compound, symmetry, method, electron band mass [m_e]
PbPt2GeO6, C2/m, ML-r2SCAN+U, 0.97
rhodium sulfide (Rh₂S₃), R-3c, ML-r2SCAN meta-GGA, 1.22
GeO₆PSb, Pbcn, ML-r2SCAN+U, 0.96
Al₇C₈GeN₈O₁₆, P222, ML-r2SCAN meta-GGA, 8.7
NaNdO₁₂P₄, P2₁/c, ML-r2SCAN meta-GGA, 0.55
GeO₄W, P2/c, ML-r2SCAN+U, 2.04
rubidium selenide (Rb₂Se₂), P-62m, ML-r2SCAN+rVV10, 0.41
Ba₂CaO₆Te, Pmmm, ML-r2SCAN meta-GGA, 0.52